Estimates, from a fitted model

For each compound: ML-estimated band gap [electron volts]; ML-estimated modulus of compression [gigapascals]
Cu₂As₄O₁₁, 2.59, 96
CsEuI₃, 2.67, 14.0
Ca₂CuMoO₆ (I4/m, tetragonal), 1.86, 128
I₄MoS (P2₁/c, monoclinic), 1.17, 12.1
La0.8Ce0.2SbS2Br2, 2.08, 29.5
Rb₄Zn₃P₃S₁₂, 3.48, 19.1
Cs₂Ga₁₂Se₁₉, 2.49, 33.6
Cs₂TeSe₄, 1.56, 14.2
LiSb0.95Sc0.05Se2, 0.76, 32.0
Hf₂Se₄Br₂O₁₁, 4.72, 33.5
Fe₀.₉₂Cr₀.₀₈AsS, 0.12, 120
BiFeWO₆, 2.26, 122
Rb₃Yb(OH)₆ (R3̄c, rhombohedral), 3.92, 30.9
PbCl₁.₂Br₀.₈, 4.07, 30.9
Ag₂TeS₂, 1.30, 36.0
BaLaBiS₄, 1.65, 48.6
Sn0.82Ge0.18Se, 0.89, 34.4
AgHg₁.₉₆Be₀.₀₄PS₄, 2.22, 38.7
DyCl₃O₉, 6.88, 30.3
Ta₂GeSe₇, 0.80, 33.3
Y₄Fe(AlS₅)₂, 1.61, 70
W₀.₆₆S₀.₃₄O₃, 3.39, 38.4
Sr₀.₉₉La₀.₀₁SnO₃, 4.34, 165
NaAlS₂, 4.34, 34.1
Al₀.₅₅In₀.₄₅N, 3.04, 170
Cs₂HgPdCl₅.₈₅Br₀.₁₅, 2.16, 21.4
CaAgP3S6, 2.36, 29.8
Ca₃MgGeO₆, 5.46, 112
Sc₂SeO₂, 2.65, 128
KBi₃Te₅, 0.20, 29.3
FeBi₀.₉₇Sb₀.₀₃Se₃O₉, 2.49, 44.9
Tl2Ag2SiS4, 2.24, 28.9